Surrogate-model predictions

Task: estimate the ML-estimated HSE06 result for a nearest-neighbor pair of an extra, interstitial nickel atom and indium on the gallium site in monoclinic Ga2O3.
Answer: complex binding energy with E_F at the host's own trapped hole's level -0.04 eV

Task: estimate the estimated HSE06 result for substitutional Zn on the Si site and a single Sn atom replacing Si side by side in β-Si3N4 (P63/m).
Answer: binding energy (positive if they attract) (Fermi level at the conduction band's bottom) -1.47 eV